crystal  symmetry  method  result
Sr5PbS6  C2/m  ML-r2SCAN and r2SCAN+rVV10  electronic permittivity 5.01
NaAlSiSn6  P2_1/c  ML-r2SCAN and r2SCAN+rVV10  electronic permittivity 17.4
Al3WO7  P2_1/m  ML-r2SCAN+U and HSE06  electronic permittivity 3.90
Y4Ti3GeO14  R-3m  ML-r2SCAN and HSE06  electronic permittivity 4.59
Cu2CdGeTe4  I-4  ML-r²SCAN  electronic permittivity by r2SCAN 15.2
Cu2BAlSe4  I-42m  ML-HSE  electronic permittivity 6.96
Li3Ti4NiPt3Zn3Sn  Cm  ML-HSE06, on the structure from r2SCAN+rVV10  electronic permittivity in HSE06 18.8
InCrBr3  P-1  ML-r2SCAN+U+rVV10 and HSE06  electronic permittivity 4.74
Ba3Ge2(BO3)3Cl  C2221  ML-HSE  electronic permittivity 3.19
C11H12O5  P-1  ML-r²SCAN  electronic permittivity by r2SCAN 2.82
Zn20Ti20AsN39  P-1  ML-r²SCAN  electronic permittivity by r2SCAN 9.8
MgSiO3  Pbca  ML-HSE  electronic permittivity 2.63
NaAcSiSe4  P21/m  ML-r2SCAN and r2SCAN+rVV10  electronic permittivity 5.32
RuO3  I4/m  ML-r2SCAN+rVV10 and HSE06  electronic permittivity 7.16
Dy2Zr2O7  Fd-3m  ML-r²SCAN  electronic permittivity 4.42
Mg2ZrSiTe2O10  C2  ML-r²SCAN  electronic permittivity by r2SCAN 3.90
Ba2C2O4N8·3H2O  C2  ML-r²SCAN  electronic permittivity 2.84
CuCoPa2O7  P1  ML-r2SCAN+U and HSE06  electronic permittivity 4.66
LaZrAlSe2O3  C2/m  ML-r²SCAN  electronic permittivity by r2SCAN 5.79
MgBe2Zn4Te4Se3  P-62m  ML-HSE  electronic permittivity 6.54
B14Se5  P21/m  ML-r²SCAN  electronic permittivity by r2SCAN 6.44
Lu7YTa8O32  C2  ML-r2SCANh  electronic permittivity 4.19
BrN2ClO2F8  P1  ML-r²SCAN  electronic permittivity by r2SCAN 2.53
La3CuO2Se3  Pnma  ML-HSE  electronic permittivity 6.72